Estimated by a model fitted to DFT

estimated HSE06 predicts that Al at a site normally held by Zr in the first coordination shell of In on the Hf sublattice in HfZrO4 (Pc) (an ordered alloy) (remark: shallow levels aren't counted) has a ε(0/-2) above the valence band maximum of 1.42 eV.